Calculated results with some random noise added

quartz-type GeO2, vacancy of Ge next to interstitial H / approximate HSE06 (remark: v_Ge–H_i can rearrange into a lower defect; v_Ge can rearrange into a lower defect) / binding energy (positive if they attract) (v_Ge(-1) + H_i(+1) → v_Ge–H_i(0)) 2.68 eV
wurtzite GaN, Mn_Ga substitution paired with Sn replacing a Ga atom / approximate HSE06 / reaction energy gain for Mn_Ga(+1) + Sn_Ga(+1) → Mn_Ga–Sn_Ga(+2) -0.53 eV
monoclinic HfO2, C on O's site next to Nb on Hf's site / approximate HSE06 / distance of the -2/-3 level below the conduction band 0.5 eV
corundum (Al2O3), Y-on-Al substitution and a single Zr atom replacing Al side by side / approximate HSE06 / energy of the +1/0 transition above the valence band top 5.94 eV
4H-SiC (P63mc), C_i defect as a nearest neighbour of Ga on the Si sublattice / approximate HSE06 / complex binding energy, Ga_Si(-1) + C_i(+2) → Ga_Si–C_i(+1) 1.44 eV
α-quartz SiO2, F on O's site next to a vacancy of Si / approximate HSE06 / thermodynamic -1/-2 level above the valence band 5.28 eV
cubic Sc2O3 (Ia-3), F_O-Mg_Sc complex / approximate HSE06 / binding energy (positive if they attract) (F_O(+1) + Mg_Sc(-1) → F_O–Mg_Sc(0)) 0.74 eV
c-Si, substitutional gold dopant paired with a vanadium interstitial defect / approximate HSE06 / binding energy (positive if they attract) (between neutral defects) 1.94 eV
diamond-cubic Ge (Fd-3m), N occupying one Ge site directly beside Al occupying one Ge site / approximate HSE06 / transition level above valence band (0/-2) 0.86 eV
monoclinic ZrO2, hafnium on the zirconium site next to a Ti_Zr substitution / approximate HSE06 / transition level below conduction band (0/-1) 1.2 eV
ZnSe (F-43m), interstitial As atoms in charge state +1, zinc-blende / approximate HSE06 / hopping barrier for long-range diffusion (in all three dimensions) 0.61 eV
rutile SnO2 (P42/mnm), O vacancy adjacent to F on the O sublattice / approximate HSE06 / (+3/+1) level measured from the valence band maximum 2.14 eV
cubic GaP, 1NN complex of the P vacancy with one N atom in place of a host P atom / approximate HSE06 (remark: N_P–v_P can rearrange into a lower defect) / E(+3/+1) − E_VBM 0.18 eV
w-AlN, Mg_Al-Zr_Al pair / approximate HSE06 (remark: at or just beyond a band edge in HSE06) / transition level above valence band (-1/-2) 6.45 eV
orthorhombic Si2N2O, Al on the Si sublattice with one Al atom in place of a host Si atom as its nearest neighbour / approximate HSE06 / binding energy (positive if they attract) (Fermi level at mid-gap) -0.83 eV
SiGe, ordered as zinc blende (the real alloy is random), nearest-neighbour pair of the As-on-Si substitution and a single B atom replacing Si / approximate HSE06 (remark: As_Si–B_Si(0) can rearrange into a lower defect; B_Si(-1) can rearrange into a lower defect) / binding energy with the Fermi level at the valence band's top 0.68 eV
BN (F-43m), N vacancy directly beside a single C atom replacing N / approximate HSE06 (remark: C_N–v_N can rearrange into a lower defect) / position of the +2/+1 level above the VBM 1.09 eV
Au (Fm-3m), molybdenum migration by the vacancy mechanism, fcc, on Au's site, paired with a vacancy of Au / approximate r2SCAN / kinetic barrier to long-range diffusion (in all three dimensions) 1.48 eV
La2O3 (P-3m1), +4 state of Zr interstitial, hexagonal / approximate r2SCAN / diffusion barrier (within the (0 0 1) plane) 1.35 eV
C (Fd-3m), Fe(i) carrying total charge +1, diamond-cubic, unpaired electrons: 1 / approximate r2SCAN / migration barrier (in all three dimensions) 1.98 eV
BAs (F-43m), Fe_B-V_B pair, q = -3, zinc-blende, unpaired electrons: 1 / approximate HSE06 (remark: If the spin changes on the way, to 3 unpaired electrons, the barrier in r2SCAN could be as low as 2.51 eV; In HSE06 the form with 3 unpaired electrons is 0.38 eV lower, and its own barrier is 2.86 eV; In r2SCAN, in the smaller cell, this record's own spin lies at only 2.30 eV at the highest saddle of the path with 3 unpaired electrons) / migration barrier (in all three dimensions) 2.7 eV
ZrSiO4 (I41/amd), P on the Si site paired with P replacing a Si atom / approximate HSE06 / charge-conserving binding energy for P_Si(-1) + P_Si(+1) → P_Si–P_Si(0) -0.15 eV
fluorite CaF2, substitutional Na on the Ca sublattice / approximate HSE06 / 0/-1 level below the conduction band minimum 8.1 eV
bixbyite Y2O3, Si on Y's site next to a vacancy of O / approximate HSE06 / binding energy in the neutral charge state 0.74 eV